The numbers that follow are not calculations or measurements: all are machine-learned estimates of what the specified method would give. Some random noise has been added.

Going by surrogate HSE06, the pairing energy (isolated neutral defects minus neutral pair, positive if bound) for an extra Al atom on the monolayer and one H atom in place of a host S atom in adjacent positions in the monolayer MoS2 lattice should be 1.3 eV.
The surrogate HSE06 data give the binding energy (drop in energy from two distant neutral defects to one neutral pair) for interstitial N and a single P atom replacing Sn in adjacent positions in the litharge-type SnO lattice as 1.8 eV.
The pairing energy (isolated neutral defects minus neutral pair, positive if bound) that surrogate HSE06 assigns to a single Li adatom and one P atom in place of a host Se atom side by side in monolayer MoSe2 is about 2.0 eV.
Next is quartz-type GeO2 containing an extra Nb atom between lattice sites and one vanadium atom in an interstitial position as nearest neighbours (remark: all defects neutral), where surrogate HSE06 puts the pair binding energy at 1.3 eV.
Our surrogate HSE06 estimate of the binding energy (cost of moving the two defects far apart, all species neutral) for the Cu interstitial adjacent to substitutional H on the O site in hexagonal La2O3 is 2.7 eV.
Estimated binding energy (cost of moving the two defects far apart, all species neutral) for a defect pair in zinc-blende ZnTe with As occupying one Zn site next to Ta occupying one Zn site (surrogate HSE06): about 0.8 eV.
Surrogate HSE06 pairing energy (isolated neutral defects minus neutral pair, positive if bound) for Co at an interstitial site as a nearest neighbour of an extra O atom between lattice sites in tetragonal SrTiO3: 2.4 eV.
Method: surrogate HSE06; property: defect-defect binding energy; structure: a complex of Sb occupying one Zn site and H at a site normally held by S at nearest-neighbour separation in zinc-blende ZnS (remark: all defects neutral); value: about 3.2 eV.
Within the surrogate HSE06 approximation, the pairwise binding energy for the 1NN complex of substitutional Ba on the Al site with a vacancy on the N sublattice in wurtzite AlN (remark: all defects neutral) takes the value 6.3 eV.
For the binding energy (drop in energy from two distant neutral defects to one neutral pair) of the Sn_Te substitutional defect immediately neighbouring Pt at a site normally held by Te in monolayer MoTe2, surrogate HSE06 yields 1.3 eV.
